Formula; Method; Remark; Effective work function [eV]
crystalline MoTiC2 on amorphous Al2O3; ML-r2SCAN; "a learned potential made the glass; this method failed a lab check"; 4.2
ZrO2/Sc3Cu interface; ML-r2SCAN; "a learned potential made the glass; this method failed a lab check"; 3.6